Estimates for ideal, clean interfaces

Within ML-predicted r2SCAN+rVV10, tetragonal MnIr (110)/tetragonal CuAu (110) is found to have an ideal work of separation (W$_{sep}$) of 3.45 J/m^2.
Within ML-predicted r2SCAN+rVV10, V(110) on HfC(001) (rock salt structure) (remark: this method has passed no lab check, and failed one on pairs that react) is found to have a separation work of 3.84 J/m^2.
cubic TiW (111) [bcc (111)]/bct In (101) was studied in ML-predicted r2SCAN+rVV10, where its ideal work of separation (W$_{sep}$) equals 2.87 J/m^2.
Within ML-predicted r2SCAN+rVV10, cubic Co$_2$MnGa (110)/body-centered cubic Nb (110) is found to have an ideal work of separation (W$_{sep}$) of 4.59 J/m^2.
cubic FeNi$_3$ (110)/orthorhombic Ca$_2$Sn (100) was studied in ML-predicted r2SCAN+rVV10 (remark: this method failed a lab check: work of separation), where its ideal work of separation (W$_{sep}$) equals 1.97 J/m^2.
Within ML-predicted r2SCAN+rVV10, Pm-3m CsPbCl3(100) on P-3m1 Pr2O2Se(01-11) is found to have an ideal work of separation (W$_{sep}$) of 0.54 J/m^2.
Within ML-predicted r2SCAN+rVV10, P6/mmm TaB2(10-12) on I-42m Cu2CdSiTe4(001) (remark: this method failed a lab check: work of separation) is found to have an ideal work of separation (W$_{sep}$) of 1.99 J/m^2.
Within ML-predicted r2SCAN+rVV10, Fd-3m NdPt2(100) on I41/amd TiO2(112) (remark: this method failed a lab check: work of separation) is found to have an ideal work of separation (W$_{sep}$) of 2.16 J/m^2.
A15 W (110)/body-centered cubic Na (110) was studied in ML-predicted r2SCAN+rVV10, where its ideal work of separation (W$_{sep}$) equals 1.48 J/m^2.
Within ML-predicted r2SCAN+rVV10, Pbcn Mo2C(101) on P-31m InSiTe3(0001) (remark: this method failed a lab check: work of separation) is found to have an ideal work of separation (W$_{sep}$) of 1.87 J/m^2.
hexagonal V$_2$AlC (0001)/body-centered cubic V (100) was studied in ML-predicted r2SCAN+rVV10, where its ideal work of separation (W$_{sep}$) equals 4.59 J/m^2.
cubic ZrC (100)/high-temperature BaSiO$_3$ (001) was studied in ML-predicted r2SCAN+rVV10 (remark: this method failed a lab check: work of separation), where its ideal work of separation (W$_{sep}$) equals 0.7 J/m^2.
P21/c Ca3WO6(10-1) on P31c Si3N4(10-10) was studied in ML-predicted r2SCAN+rVV10, where its ideal work of separation (W$_{sep}$) equals 3.43 J/m^2.
Within ML-predicted r2SCAN+rVV10, monoclinic MgMoO$_4$ (110)/tetragonal GeO$_2$ (101) is found to have an ideal work of separation (W$_{sep}$) of 1.07 J/m^2.
Within ML-predicted r2SCAN+rVV10, MAX-phase Zr$_2$InN (0001)/hexagonal YGa$_2$ (10-11) is found to have an ideal work of separation (W$_{sep}$) of 3.04 J/m^2.
Within ML-predicted r2SCAN+rVV10, orthorhombic PdSi (101)/rhombohedral KSmS$_2$ (0001) (remark: this method failed a lab check: work of separation) is found to have an ideal work of separation (W$_{sep}$) of 0.32 J/m^2.
Within ML-predicted r2SCAN+rVV10, orthorhombic Pt$_2$Ge$_3$ (201)/cubic YZn (100) is found to have an ideal work of separation (W$_{sep}$) of 3.11 J/m^2.
cubic Nb$_3$Ge (110)/cubic HfB$_{12}$ (110) was studied in ML-predicted r2SCAN+rVV10, where its ideal work of separation (W$_{sep}$) equals 5.95 J/m^2.
Within ML-predicted r2SCAN+rVV10, hexagonal YGa$_2$ (0001)/SiO$_2$ (001) (P4$_1$2$_1$2) (remark: this method failed a lab check: work of separation) is found to have an ideal work of separation (W$_{sep}$) of 2.89 J/m^2.
Within ML-predicted r2SCAN+rVV10, tetragonal Mo$_3$B$_2$ (100)/cubic Fe (110) is found to have an ideal work of separation (W$_{sep}$) of 4.86 J/m^2.
P42/mnm MoO2(001) on I-42m Ag2BaGeS4(001) was studied in ML-predicted r2SCAN+rVV10 (remark: this method failed a lab check: work of separation), where its ideal work of separation (W$_{sep}$) equals 0.93 J/m^2.
Within ML-predicted r2SCAN+rVV10, I4/mcm CuAl2(110) on Fm-3m YN(100) (remark: this method failed a lab check: work of separation) is found to have an ideal work of separation (W$_{sep}$) of 1.59 J/m^2.
Within ML-predicted r2SCAN+rVV10, the orthorhombic Ag₂BaSnSe₄ (010)/hexagonal Na₃P (0001) interface is found to have an ideal work of separation (W$_{sep}$) of 0.37 J/m^2.
tetragonal Pr$_2$O$_2$Te (101)/NaCl-type KH (100) was studied in ML-predicted r2SCAN+rVV10, where its ideal work of separation (W$_{sep}$) equals 0.56 J/m^2.
Within ML-predicted r2SCAN+rVV10, orthorhombic HfSi (210)/tetragonal Fe$_2$B (001) is found to have an ideal work of separation (W$_{sep}$) of 4.03 J/m^2.
Within ML-predicted r2SCAN+rVV10, hexagonal Ru (10-11)/cubic CsPbCl$_3$ (110) (remark: this method failed a lab check: work of separation) is found to have an ideal work of separation (W$_{sep}$) of 1.08 J/m^2.
cubic RuAl (110)/cubic Ca (110) was studied in ML-predicted r2SCAN+rVV10, where its ideal work of separation (W$_{sep}$) equals 2.17 J/m^2.
Within ML-predicted r2SCAN+rVV10, TiO$_2$ (112) (I4$_1$/amd)/cubic LaN (100) is found to have an ideal work of separation (W$_{sep}$) of 1.17 J/m^2.
cubic SrMg (111)/hexagonal Al$_5$C$_3$N (0001) was studied in ML-predicted r2SCAN+rVV10 (remark: this method failed a lab check: work of separation), where its ideal work of separation (W$_{sep}$) equals 1.1 J/m^2.
tetragonal FePt (100)/trigonal Ge$_2$Sb$_2$Te$_5$ (0001) was studied in ML-predicted r2SCAN+rVV10 (remark: this method failed a lab check: work of separation), where its ideal work of separation (W$_{sep}$) equals 1.58 J/m^2.
Within ML-predicted r2SCAN+rVV10, Pm-3m ZrRu(100) on Pmn21 WTe2(001) is found to have an ideal work of separation (W$_{sep}$) of 1.84 J/m^2.
tetragonal TiGa$_3$ (001)/tetragonal ZnGa$_2$Se$_4$ (001) was studied in ML-predicted r2SCAN+rVV10 (remark: this method failed a lab check: work of separation), where its ideal work of separation (W$_{sep}$) equals 2.02 J/m^2.